Learned estimates of DFT results for real and hypothetical materials.

compound & space group & functional & Drude plasma frequency [eV] \\
\hline
LiV6O13 & C2/m & ML-r2SCAN+U & 0.87 \\